Task: estimate the ML model of a dielectric-dependent hybrid+SOC result for SrGeO3/CaSnO3 on GdLuO3(001) (remark: this method failed a lab check).
Answer: electron barrier from the first layer into the second 1.7 eV

Task: estimate the ML model of a dielectric-dependent hybrid+SOC result for SrHfO3/YSc0.5Lu0.5O3 on SrSnO3(001) (remark: this method failed a lab check).
Answer: electron barrier from the first layer into the second 1.0 eV

Q: What does an ML model of a dielectric-dependent hybrid+SOC give for BaHf$_x$Sn$_{1-x}$O$_3$ (x = 0.5)/NaNbO$_3$ on a (001) GdScO$_3$ substrate (remark: this method failed a lab check)?
A: The electron barrier from the first layer into the second is -3.1 eV.

Q: What does an ML model of a dielectric-dependent hybrid+SOC give for β-(Al$_x$Ga$_{1-x}$)$_2$O$_3$ (x = 0.75)/β-Ga$_2$O$_3$ on a ($\bar{2}$01) β-Al$_{0.25}$Ga$_{1.75}$O$_3$ substrate (remark: this method failed a lab check)?
A: The electron barrier from the first layer into the second is -1.2 eV.

Task: estimate the ML model of a dielectric-dependent hybrid+SOC result for β-(In$_x$Ga$_{1-x}$)$_2$O$_3$ (x = 0.125)/β-AlIn$_x$Ga$_{1-x}$O$_3$ (x = 0.25) on a ($\bar{2}$01) β-Ga$_2$O$_3$ substrate (remark: this method failed a lab check).
Answer: electron barrier from the first layer into the second 0.7 eV

Task: estimate the ML model of a dielectric-dependent hybrid+SOC result for β-Ga$_2$O$_3$/β-(Al$_x$Ga$_{1-x}$)$_2$O$_3$ (x = 0.625) on a ($\bar{2}$01) β-In$_{0.25}$Ga$_{1.75}$O$_3$ substrate (remark: this method failed a lab check).
Answer: electron barrier from the first layer into the second 1.0 eV

Q: What does an ML model of a dielectric-dependent hybrid+SOC give for La$_x$Y$_{1-x}$LuO$_3$ (x = 0.5)/Ba$_x$Pb$_{1-x}$ZrO$_3$ (x = 0.5) on a (001) Ba$_{0.5}$Pb$_{0.5}$Hf$_{0.5}$Ti$_{0.5}$O$_3$ substrate (remark: this method failed a lab check)?
A: The electron barrier from the first layer into the second is -2.3 eV.

Task: estimate the ML model of a dielectric-dependent hybrid+SOC result for β-Ga$_2$O$_3$/β-(Al$_x$Ga$_{1-x}$)$_2$O$_3$ (x = 0.75) on a (001) β-Ga$_2$O$_3$ substrate (remark: this method failed a lab check).
Answer: electron barrier from the first layer into the second 1.3 eV

Task: estimate the ML model of a dielectric-dependent hybrid+SOC result for β-AlIn$_x$Ga$_{1-x}$O$_3$ (x = 0.25)/β-Ga$_2$O$_3$ on a (010) β-In$_{0.5}$Ga$_{1.5}$O$_3$ substrate (remark: this method failed a lab check).
Answer: electron barrier from the first layer into the second -0.6 eV

Task: estimate the ML model of a dielectric-dependent hybrid+SOC result for SrHf$_x$Ti$_{1-x}$O$_3$ (x = 0.5)/Sr$_x$Pb$_{1-x}$TiO$_3$ (x = 0.5) on a (001) YAl$_{0.5}$Lu$_{0.5}$O$_3$ substrate (remark: this method failed a lab check).
Answer: electron barrier from the first layer into the second -0.9 eV

Q: What does an ML model of a dielectric-dependent hybrid+SOC give for LaAl0.75Sc0.25O3/LaLuO3 on KTaO3(001) (remark: this method failed a lab check)?
A: The electron barrier from the first layer into the second is 1.0 eV.

Task: estimate the ML model of a dielectric-dependent hybrid+SOC result for LaScO3/YAlO3 on SrTiO3(001) (remark: this method failed a lab check).
Answer: electron barrier from the first layer into the second 0.6 eV

Q: What does an ML model of a dielectric-dependent hybrid+SOC give for SrSn0.25Ti0.75O3/Ba0.5Sr0.5Hf0.25Ti0.75O3 on Ba0.5Sr0.5Zr0.25Ge0.75O3(001) (remark: this method failed a lab check)?
A: The electron barrier from the first layer into the second is -0.1 eV.

Task: estimate the ML model of a dielectric-dependent hybrid+SOC result for CaZr$_x$Sn$_{1-x}$O$_3$ (x = 0.75)/BaTiO$_3$ on a (001) PbSnO$_3$ substrate (remark: this method failed a lab check).
Answer: electron barrier from the first layer into the second -2.4 eV

Task: estimate the ML model of a dielectric-dependent hybrid+SOC result for SrSnO$_3$/KTaO$_3$ on a (001) Ca$_{0.5}$Pb$_{0.5}$SnO$_3$ substrate (remark: this method failed a lab check).
Answer: electron barrier from the first layer into the second -0.2 eV

Q: What does an ML model of a dielectric-dependent hybrid+SOC give for β-AlGaO3/β-Al1.5Ga0.5O3 on β-Al1.25In0.25Ga0.5O3(−201) (remark: this method failed a lab check)?
A: The electron barrier from the first layer into the second is 0.4 eV.